Within ML-HSE06, the Ga$_4$GeSe$_7$(1 2 0) surface (Pc) (from the bulk band edges) is found to have a valence band maximum below the vacuum level of 6.14 eV.

Within ML-r2SCAN+rVV10, the MgSe$_2$Zn(1 0 0) surface (Pmn2$_1$) (from the bulk band edges) is found to have a valence band maximum below the vacuum level of 6.26 eV.

Within ML-HSE06, the Au$_4$O$_{10}$Pb$_2$(1 1 -2) surface (C2/m) (from the bulk band edges) is found to have a valence band maximum below the vacuum level of 7.71 eV.

the C$_{14}$H$_{14}$ClNO$_4$(1 0 0) surface (P-1) (from the bulk band edges) was studied in ML-r2SCAN, where its valence band maximum below the vacuum level equals 5.52 eV.

The (100) surface of LaHfSbO6 (Pnma) (from the bulk band edges) was studied in ML-HSE06, where its valence band maximum below the vacuum level equals 7.59 eV.

Within ML-HSE06, the CrKO$_4$Sr(0 0 1) surface (Pnma) (from the bulk band edges) is found to have a valence band maximum below the vacuum level of 3.71 eV.

Within ML-HSE06, the (010) surface of K2PtTe2 (Immm) (from the bulk band edges) is found to have a valence band maximum below the vacuum level of 5.21 eV.

Within ML-r2SCAN+rVV10, the AgBaLaSTe$_2$(0 1 1) surface (Cmcm) (from the bulk band edges) is found to have a valence band maximum below the vacuum level of 5.41 eV.

Within ML-HSE06, the Rb$_2$Mg(H$_2$P$_2$O$_7$)$_2$·2H$_2$O(0 0 1) surface (P-1) (from the bulk band edges) is found to have a valence band maximum below the vacuum level of 8.21 eV.

Within ML-r2SCAN+rVV10, the (100) surface of LiGaSe2 (Pna21) (from the bulk band edges) is found to have a valence band maximum below the vacuum level of 6.28 eV.

Within ML-r2SCAN, the F$_2$OSn(1 0 0) surface (P2$_1$) (from the bulk band edges) is found to have a valence band maximum below the vacuum level of 9.78 eV.

Within ML-HSE06, the MoNiO$_6$Ti(10-12) surface (P-31c) (from the bulk band edges) is found to have a valence band maximum below the vacuum level of 8.36 eV.

Within ML-HSE06, the (001) surface of RaSr2O3 (Immm) (from the bulk band edges) is found to have a valence band maximum below the vacuum level of 3.87 eV.

the Al$_2$B$_2$CaSe$_7$(0001) surface (R-3c) (from the bulk band edges) was studied in ML-HSE06, where its valence band maximum below the vacuum level equals 6.41 eV.

Within ML-r2SCAN, the LiNa$_3$O$_7$P$_2$(0 0 1) surface (C222$_1$) (from the bulk band edges) is found to have a valence band maximum below the vacuum level of 6.21 eV.

A (0 1 0)-oriented surface of BaS (barium sulfide) (Cmcm) (from the bulk band edges) was studied in ML-r2SCAN+rVV10, where its valence band maximum below the vacuum level equals 4.26 eV.